Properties predicted by machine learning for known or invented materials.

- AgBi2SbTe4 (space group P2/m, monoclinic): ML-HSE06 hybrid DFT predicted E_g 0.00 eV